hexagonal Zn(0001) grown on cubic Li2Se(110) by ML-r²SCAN+rVV10 (remark: this method failed a lab check) -> interface separation energy 0.45 J/m²
cubic DyH2(111) grown on hexagonal TiSe(10-10) by ML-r²SCAN+rVV10 (remark: this method failed a lab check) -> interface separation energy 1.18 J/m²
orthorhombic ZrPtGe(001) grown on tetragonal TiAl(110) by ML-r²SCAN+rVV10 (remark: this method failed a lab check) -> interface separation energy 3.52 J/m²
hexagonal C(0001) grown on tetragonal ZnSnAs2(100) by ML-r²SCAN+rVV10 (remark: this method failed a lab check) -> interface separation energy 0.26 J/m²
tetragonal InGaP2(100) [zincblende (110)] grown on hexagonal NbB2(10-11) by ML-r²SCAN+rVV10 (remark: this method failed a lab check) -> interface separation energy 1.54 J/m²
orthorhombic Sc2Se3(001) grown on orthorhombic ScAlN2(010) [wurtzite (10-10)], lattice match 2 by ML-r²SCAN+rVV10 (remark: this method failed a lab check) -> interface separation energy 1.42 J/m²
orthorhombic CoB(210) grown on cubic TiIr3(100) by ML-r²SCAN+rVV10 (remark: this method failed a lab check) -> interface separation energy 5.06 J/m²
orthorhombic Ni2Ge(100) grown on cubic Ni(110) by ML-r²SCAN+rVV10 (remark: this method failed a lab check) -> interface separation energy 4.28 J/m²